melt-quenched amorphous germanium-arsenic-selenium (33 at.% Ge, 16 at.% As and 51 at.% Se); ML-HSE06 (remark: a learned potential made the glass); estimated bandgap without tail states: 1.93 eV
Au3Sn (R-3m), Au and Sn on each other's sites, charge: 0; ML-r2SCAN; swap energy ΔE_swap for two nearby atoms: 0.56 eV
orthorhombic Mn₄BiSb₃ (Pmm2); ML-PBEsol; estimated band gap: 0.00 eV
tetragonal CaBa₂F₆ (P4₂/mnm); ML-r²SCAN+U; me*: 0.56 m_0
monoclinic BiBCo₂S₆ (P2₁/m), tin-for-bismuth substitution; ML-r²SCAN with HSE06 band edges (remark: further charges may be stable); (0/-1) acceptor level above the valence band: 0.36 eV
crystalline LuZr on amorphous ZrO2 with 2 O/nm² between them; ML-r2SCAN (remark: a learned potential made the glass); rigid work of separation: 4.86 J/m^2
SiGe (Ge fraction 0.46875)/Si₀.₇₁₈₇₅Ge₀.₁₅₆₂₅Sn₀.₁₂₅ heterojunction (substrate: Si₀.₆₈₇₅Ge₀.₃₁₂₅(001)); ML-HSE06 with spin–orbit coupling (remark: this method failed a lab check); electron barrier from Si₀.₅₃₁₂₅Ge₀.₄₆₈₇₅ into Si₀.₇₁₈₇₅Ge₀.₁₅₆₂₅Sn₀.₁₂₅: -0.14 eV
orthorhombic BaWS₄ (Pnma); ML-HSE06; estimated band gap: 2.48 eV